* Zr(HAsO3)2 (space group P-3m1): ML-r2SCAN with spin–orbit coupling conduction spin splitting coefficient α 0.0000 eV Å
* Br₆LiRbTc (space group P3̄1c, #163): ML-r2SCAN+rVV10 hole mass (in the ab plane) 8.2 m_e
* ZrPtZn (space group Cmcm): ML-r²SCAN daylight through a 10 nm film 27.3 %
* ErFNaO₄P (space group C2/m, #12): ML-r²SCAN Poisson ratio 0.295
* F₆RaTe (space group C2/m, #12): ML-r2SCAN+U electron density of states mass 3.4 m_e
* Ag₉Ga₂Sr₃ (space group Immm, #71): ML-r²SCAN least unscreened plasma energy over polarisations 3.49 eV
* Cu₃Si (space group I4̄, #82): ML-r²SCAN volume 11.8 Å³ per atom
* Nb₂O₇PbTl₂ (space group C2/m, #12): ML-r2SCAN and r2SCAN+rVV10 highest polar longitudinal frequency 857 cm-1
* AsSSc (space group Pca2₁, #29): ML-GW (G0W0 from r2SCAN) estimated least direct gap with spin-orbit coupling 1.10 eV
* GeLiSc (space group P6̄2m, #189): ML-r²SCAN absorption of a small sphere in water (400 to 700 nm) 12.8 μm²/μm³
* Cu₂Np₃O₁₂V₃ (space group C2/c, #15): ML-r2SCAN+U estimated least direct gap 0.47 eV
* Au₁₂Ca₃Hf₉Ir₃Rh (space group P3̄m1, #164): ML-r²SCAN states at the Fermi level 0.479 per eV per atom
* PTaTi (space group Pnma, #62): ML-r²SCAN elastic constant (C13) 116 GPa
* GdRuB2 (space group Pnma): ML-r²SCAN Poisson ratio 0.258
* O₉Sr₄Ta₂ (space group P6₃/m, #176), tantalum-site vanadium, under the most favorable growth conditions for the defect: ML-r2SCAN with HSE06 band edges (remark: further charges may be stable) formation energy with Fermi level at valence band top (charge 0) 0.86 eV
* CuMoP₂ (space group P6₃/mmc, #194): ML-r²SCAN interband ε2 (3 eV) 16.3
* AgCl₆InK₂ (space group P2₁/c, #14): ML-r2SCAN+rVV10 shifted to the HSE06 gap refractive index at 589 nm 1.82
* Bi₂GaIn₇ (space group C2/c, #15): ML-r2SCAN+rVV10 widest phonon gap 4 cm-1
* Ir₆Mo₆Ti (space group Fd3̄m, #227): ML-r²SCAN volume 14.8 Å³ per atom
* MnNi₂Se₆ (space group C2/c, #15): ML-r2SCAN+rVV10 colour CIELAB (L*) 75.8
* Ni₃Th (space group P6₃/mmc, #194), neutral nickel-site vacancy: ML-r²SCAN change of the net moment by a vacancy -0.001 μB
* GeLi₂S₄Sr (space group I4̄2m, #121): ML-r²SCAN electron mass (in the ab plane) 0.52 m_e
* Pt7AlSi2 (space group I4/mmm): ML-r²SCAN width of hyperbolic range 0.000 eV
* K₃NO₄ (space group Pnma, #62): ML-r²SCAN ionic permittivity 4.7